Predictions of a model fitted to DFT for materials that may not exist

[ML-r²SCAN+U] Li6NiAt8 in Fm-3m: hole mass = 0.84 m_e